Machine-learning estimates, not calculations

Y2BiO2(001)/ZrW2(110) interface by ML-predicted r2SCAN+rVV10 → interface separation energy 3.1 J m-2